crystal; space group; system; functional; remark; result
tetragonal MgRu3Si2; P4/mmm, #123; (103) slab; ML-DFT (r2SCAN); -; surface energy 2.1 J/m2
tetragonal CaCoF4; I41/a, #88; -; ML-r²SCAN+U and HSE06; -; electronic permittivity 2.2
monoclinic Ga4O5; C2/m, #12; one oxygen and one gallium atom with their lattice sites swapped, charge: 0; ML-DFT (r2SCAN); -; energy to exchange two nearby atoms 7.9 eV
Pm-3m TbHg(100) on P42/n Zr3Ge(100); -; -; ML-r²SCAN+rVV10; this method failed a lab check; work of separation 2.8 J/m²
tetragonal Li8N2S; I41md, #109; vacancy on the N sublattice (V_{N}); ML-r²SCAN with HSE06 band edges; further charges may be stable; transition level above valence band (+1/0) 3.0 eV
Fm-3m strontium fluoride (111)/Pnnm iron diselenide (010) junction, fit 2; -; -; ML-r²SCAN+rVV10; this method failed a lab check; work of separation 0.4 J/m²
tetragonal Cd3Cr9S16; P-4m2, #115; -; ML-HSE06 with spin-orbit coupling where it matters, averaged at 300 K; -; mean hole mass in HSE06 3 mₑ
Li5Nb5Rh5Tl2In3; C2; -; ML-hybrid DFT (HSE06); -; predicted band gap 1.1 eV
Mo2Hg; I4/mcm; -; ML-DFT-PBEsol; -; shear modulus 55 GPa
hexagonal F9Ge3Mo; P6122, #178; -; ML-r²SCAN+U and HSE06; -; electronic permittivity 2.6
SrZr0.5Sn0.5O3–Sr0.5Pb0.5TiO3 heterointerface, coherently strained to (001)-oriented Sr0.5Pb0.5TiO3; -; -; an ML model of a dielectric-dependent hybrid+SOC; this method failed a lab check; electron barrier from the first layer into the second -2.6 eV
monoclinic Mg2N4NbSc; P2/m, #10; V_{Nb} migration, ion charge: 3, path: the easiest; ML-r²SCAN on a learned potential's paths; -; migration barrier 2.9 eV
P-3m1 silicon ditelluride (01-11) on top of Fm-3m strontium selenide (100); -; -; ML-r²SCAN+rVV10 with HSE06 band edges; this method failed a lab check; electron barrier 2.4 eV
amorphous SiO2/HfO2 interface modified by an oxide layer of 75 at.% Tl and 25 at.% Sc on a cation basis; -; -; ML-DFT (r2SCAN); "a learned potential made the glass; this method failed a lab check; the HfO2 is largely crystalline"; threshold shift -1.00 V
monoclinic CeCs2Se6U2; C2/m, #12; -; ML-r²SCAN+rVV10; -; energy of formation -1.7 eV/atom
tetragonal As2CoCsPd; I-4m2, #119; neutral vacancy on the Cs sublattice (V_{Cs}), at the Cs-rich extreme; ML-DFT (r2SCAN); -; defect formation energy 2.1 eV
rhombohedral Cs2I5K3; R-3c, #167; (11-20) slab; ML-DFT (r2SCAN); -; ionization energy 5.6 eV
tetragonal Ga5V2Zn; P-4m2, #115; -; ML-DFT-PBEsol; -; predicted band gap 0.0 eV
amorphous Si27Co12Se61; -; -; ML-r²SCAN+rVV10; a learned potential made the glass; density 3.6 g/cm³
Pt3Sn(111) on zircon-structured yttrium orthovanadate (110); -; -; ML-r²SCAN+rVV10 with HSE06 band edges; -; electron barrier 0.6 eV
orthorhombic AlGaSbTe3; Pnma, #62; -; ML-hybrid DFT (HSE06); -; predicted band gap 1.1 eV
a-Ge-Te (48 at.% Te, balance Ge); -; -; ML-r²SCAN+rVV10; a learned potential made the glass; formation energy 0.1 eV/atom
Co7Pt10; I-43m; -; ML-DFT (r2SCAN); -; shear modulus 72 GPa
Pm-3m CoGa(111)/I4/mmm Mn2Au(001) junction; -; -; ML-r²SCAN+rVV10; this method failed a lab check; work of separation 3.9 J/m²
monoclinic AcC2CsO6; C2/c, #15; Ga atom occupying a C lattice site (Ga_{C}); an ML model of the study of a defect (r²SCAN, against HSE06's band edges); further charges may be stable; defect's formation energy in mid-gap, under the growth that favours it 1.4 eV
monoclinic Ir2Mg5O12; C2/m, #12; neutral vacancy on the Ir sublattice (V_{Ir}), at the Ir-rich extreme; ML-DFT (r2SCAN); -; defect formation energy 6.3 eV
monoclinic Si4W3Y2; P21/c, #14; one tungsten and one yttrium atom with their lattice sites swapped, charge: 0; ML-DFT (r2SCAN); -; energy to exchange two nearby atoms 3.0 eV
amorphous SiO2/HfO2 interface modified by an oxide layer of 50 at.% Ba and 50 at.% Tm on a cation basis; -; -; ML-DFT (r2SCAN); "a learned potential made the glass; this method failed a lab check; the HfO2 is largely crystalline"; threshold shift -0.89 V
AlAsSb (Sb content 87.5%)–aluminum antimonide heterointerface, coherently strained to (001)-oriented In0.875Al0.125As; -; -; ML-HSE06+SOC; this method failed a lab check; electron barrier from the first layer into the second 0.0 eV
monoclinic O7Sc2Si2; C2/m, #12; Zr atom occupying a Sc lattice site (Zr_{Sc}); ML-r²SCAN with HSE06 band edges; further charges may be stable; transition level above valence band (+1/0) 5.4 eV
Ni2WO5; P21/c; -; ML-r²SCAN+U; -; shear modulus 71 GPa
orthorhombic AlFe6GaMn4Pd12; Cmce, #64; -; ML-DFT (r2SCAN); -; bulk modulus 162 GPa